Machine-learning estimates:

La3NiRh2Al3 (space group P-62m) by ML-DFT-r2SCAN -> reflectance (450 nm) 53.6 %
Y5In4Te (space group I4/m) by ML-r2SCAN+rVV10 -> reflectance (450 nm) 50.1 %
rhombohedral Sc-Ru-Pd-Pt compound Sc4Ru2PdPt (space group R-3m) by ML-DFT-r2SCAN -> reflectance (450 nm) 35.6 %
Pt3N8 (space group R-3) by ML-r2SCAN+rVV10 -> reflectance (450 nm) 43.8 %
trigonal V4Pt2ThN (vanadium platinum thorium nitride) (space group P-3m1) by ML-DFT-r2SCAN -> reflectance (450 nm) 55.0 %
Fe6NiGa (space group P-6m2) by ML-DFT-r2SCAN -> reflectance (450 nm) 55.8 %
orthorhombic Sr2CaMo2Ge2 (strontium calcium molybdenum germanide) (space group Immm) by ML-DFT-r2SCAN -> reflectance (450 nm) 46.7 %
monoclinic La-Pu-Ir-Pd compound LaPuIr3Pd8 (space group P21) by ML-DFT-r2SCAN -> reflectance (450 nm) 55.0 %
monoclinic ZrSiSb2 (space group Pm) by ML-DFT-r2SCAN -> reflectance (450 nm) 55.6 %
rhombohedral Ca-Rh-Ni-Ga compound CaRh2NiGa4 (space group R-3m) by ML-DFT-r2SCAN -> reflectance (450 nm) 44.5 %
monoclinic Mg3NbSi8 (magnesium niobium silicide) (space group C2) by ML-DFT-r2SCAN -> reflectance (450 nm) 53.4 %
Sc4La2F3 (space group Amm2) by ML-r2SCAN+rVV10 -> reflectance (450 nm) 48.4 %
monoclinic Sr4Zn3Ge (strontium zinc germanide) (space group C2/m) by ML-DFT-r2SCAN -> reflectance (450 nm) 43.6 %
orthorhombic Ni-Ir-Zn compound Ni4IrZn3 (space group Pmma) by ML-DFT-r2SCAN -> reflectance (450 nm) 57.5 %
Pd8Al2Cu (space group C2/m) by ML-DFT-r2SCAN -> reflectance (450 nm) 55.4 %
Ca8La8AlGa7 (space group R-3m) by ML-DFT-r2SCAN -> reflectance (450 nm) 57.8 %
Rh6Al2B (space group Fm-3m) by ML-DFT-r2SCAN -> reflectance (450 nm) 60.8 %
tetragonal Sc2Au3Al4Si (scandium gold aluminum silicide) (space group P-4m2) by ML-DFT-r2SCAN -> reflectance (450 nm) 52.9 %
Ca4RuZn3 (space group Pmm2) by ML-DFT-r2SCAN -> reflectance (450 nm) 56.1 %
Ta2Sn3 (space group Fdd2) by ML-DFT-r2SCAN -> reflectance (450 nm) 49.0 %
monoclinic CuGeSnP3 (space group Cm) by ML-DFT-r2SCAN -> reflectance (450 nm) 43.4 %
orthorhombic Be2Al2Cu3Ag4S12 (space group C222) by ML-DFT-r2SCAN -> reflectance (450 nm) 16.1 %
orthorhombic Sn-Hf-Ir compound SnHfIr (space group Pnma) by ML-DFT-r2SCAN -> reflectance (450 nm) 44.8 %
Co2WAl (space group Fm-3m) by ML-DFT-r2SCAN -> reflectance (450 nm) 56.8 %